A fitted model's guesses for possibly hypothetical materials (not calculations)

ML-r²SCAN run on Si(111)–Re interface, with Ir segregation finished: interface energy = 0.49 J/m²
ML-HSE06 + spin-orbit coupling run on InAs0.875Sb0.125/In0.625Al0.375P0.6875Sb0.3125 heterojunction, (001) orientation, at the in-plane lattice constant of GaAs (remark: this method failed a lab check) finished: electron barrier from the first layer into the second = 0.80 eV
ML-r²SCAN on a learned potential's paths run on Sc3V2C4 [R-3m], C migration by the vacancy mechanism, path: the easiest finished: migration barrier = 2.52 eV
ML-HSE run on monoclinic Ti15Be4Tl6VO38 [P21/m, monoclinic] finished: estimated band gap = 2.05 eV